Surrogate-model predictions

{"formula": "film of La (001) on lithiophosphate-type Li3PO4 (110)", "xc": "ML-r2SCAN+rVV10", "remark": "this method failed a lab check: a work of adhesion's change between two substrates", "interfacial cleavage energy [J/m2]": 0.5}
{"formula": "film of AgMg (110) on rhombohedral MoB2-type MoB2 (01−12)", "xc": "ML-r2SCAN+rVV10", "remark": "this method has passed no lab check, and failed one on pairs that react", "interfacial cleavage energy [J/m2]": 2.5}
{"formula": "hexagonal La (0001) on tetragonal ZrO2 (101)", "xc": "ML-r2SCAN+rVV10", "remark": "this method failed a lab check: work of separation", "work of separation (WoS) [J/m2]": 1.7}
{"formula": "tetragonal Zr3Te (100) on cubic PdCu3 (100)", "xc": "ML-r2SCAN+rVV10", "work of separation (WoS) [J/m2]": 3}
{"formula": "bcc Na (110) on cubic V3Si (100)", "xc": "ML-r2SCAN+rVV10", "work of separation (WoS) [J/m2]": 1.4}
{"formula": "hexagonal SrAs (10-10) on cubic CsAu (110)", "xc": "ML-r2SCAN+rVV10", "work of separation (WoS) [J/m2]": 0.7}
{"formula": "hexagonal WC (10-10) on tetragonal TiSb2 (110)", "xc": "ML-r2SCAN+rVV10", "work of separation (WoS) [J/m2]": 2.9}
{"formula": "hexagonal MoTe2 (0001) on ilmenite-type CaSnO3 (0001)", "xc": "ML-r2SCAN+rVV10", "work of separation (WoS) [J/m2]": 0.3}